# Learned estimates of DFT results for real and hypothetical materials

With ML-DFT (r2SCAN), we obtain for a (010)-oriented surface of Mg2N8Si5 (space group Pmn21) (from the bulk band edges) an E_vac − E_VBM of 5.3 eV.
Calculations on Al5C7MnTa6 (space group P-3m1) with ML-DFT (r2SCAN) yield a bulk modulus B of 203 GPa.
With ML-DFT (r2SCAN), we obtain for BrF2MnNa (space group P21/m) an effective mass of electrons of 0.5 mₑ.
With ML-r2SCAN+U, we obtain for C5H6AgClN4O6 (space group P-1) (remark: without LO-TO splitting) a top zone-centre optical mode of 3491 cm^-1.
With ML-r2SCAN+rVV10, we obtain for Rb2ScTe4Y (space group P2/m) an effective mass of electrons of 0.6 mₑ.
Calculations on Tl on the Se site in Ba2Se6Tl3U (space group C2/m) (at the allowed chemical potentials that minimize its formation energy) with ML-r2SCAN+rVV10 with HSE06 band edges (remark: further charges may be stable) yield a midgap formation energy of 1.9 eV.
With ML-HSE06 with spin–orbit coupling, we obtain for the Ga0.125Al0.875As–GaP heterointerface, (001) orientation, at the in-plane lattice constant of GaAs (remark: this method failed a lab check) a valence band step from GaP to Al0.875Ga0.125As of -0.2 eV.
With ML-DFT (r2SCAN), we obtain for Hf8La3Sc9Zn12 (space group Immm) a formation energy from the elements of -0.2 eV per atom.